ML-r²SCAN+rVV10 with HSE06 band edges gives hexagonal aluminum nitride (10-10) grown on cubic magnesium sulfide (100) a valence offset (film less substrate) of -0.60 eV.